# Learned estimates of DFT results for possibly hypothetical materials (not calculations)

| crystal | functional | remark | formation energy [eV/atom] |
|---|---|---|---|
| amorphous 63SiO2–27ZrO2–10BaO (mol%) | ML-r2SCAN+rVV10 | a learned potential made the glass | -3.20 |
| amorphous Sb18In5Se77 | ML-r2SCAN+rVV10 | a learned potential made the glass | -0.09 |
| amorphous W78H22 (density 3.036 g/cm³) | ML-r2SCAN+rVV10 | a learned potential made the glass | 0.57 |
| amorphous As19In13Se68 | ML-r2SCAN+rVV10 | a learned potential made the glass | -0.18 |
| amorphous 76.5HfO2–12.3La2O3–11.1Sc2O3 (mol%) | ML-r2SCAN+rVV10 | a learned potential made the glass | -3.77 |
| amorphous 78SiO2–12.8Sc2O3–9.1B2O3 (mol%) | ML-r2SCAN+rVV10 | a learned potential made the glass | -3.05 |
| amorphous Ni78Nb22 | ML-r²SCAN | a learned potential made the glass | -0.08 |
| amorphous 67.7HfO2–19.8ZrO2–8.3TiO2–4.2Y2O3 (mol%) | ML-r2SCAN+rVV10 | a learned potential made the glass | -3.71 |